According to ML-r2SCAN+rVV10, Ru(0001) on LiF(110) (rock salt structure) (remark: this method failed a lab check) has an ideal work of separation (W_sep) of 0.63 J/m².
According to ML-r2SCAN with HSE06 band edges, N on O's site in Sc3GaO6 (R-3) (in the growth that favours it most) (remark: further charges may be stable) has a ΔHf (EF = E_VBM + Eg/2) of 2.28 eV.